Values estimated by a neural network (not simulated directly):

Mg2HfGa3 (Cmmm); ML-r2SCAN; interband ε_2 at 5 eV 7.0
F3Pt4Zn7 (C2/m); ML-r2SCAN; interband ε_2 at 5 eV 5.0
BaGaAl3 (I4mm); ML-r2SCAN; interband ε_2 at 5 eV 4.7
Mg5Zr3Al2Cu8Ag (P2/m); ML-r2SCAN; interband ε_2 at 5 eV 7.4
Mg3Au4Ge (P4/mmm); ML-r2SCAN; interband ε_2 at 5 eV 3.4
ordered Zr1.5Hf0.5NSb (P3m1); ML-r2SCAN; interband ε_2 at 5 eV 9
silicon monoselenide (I4/mmm); ML-r2SCAN+rVV10; interband ε_2 at 5 eV 10
Sr3Ni3Ag12Sb8 (R-3m); ML-r2SCAN; interband ε_2 at 5 eV 6.8
Fe5Pd7 (P4/mmm); ML-r2SCAN; interband ε_2 at 5 eV 5.8
Th3RhIr2Zn3 (P21); ML-r2SCAN; interband ε_2 at 5 eV 10
LaYb2Zn12As24 (P-43m); ML-r2SCAN; interband ε_2 at 5 eV 11
BaPdAg (P-6m2); ML-r2SCAN; interband ε_2 at 5 eV 3.6
Y4Hf3Zn2As3Pt15 (R-3m); ML-r2SCAN; interband ε_2 at 5 eV 9
CoMoN3 (R-3); ML-r2SCAN+rVV10; interband ε_2 at 5 eV 10
Sc6RuNi5 (Cmmm); ML-r2SCAN; interband ε_2 at 5 eV 11
La2MgPdGa4 (Amm2); ML-r2SCAN; interband ε_2 at 5 eV 7.9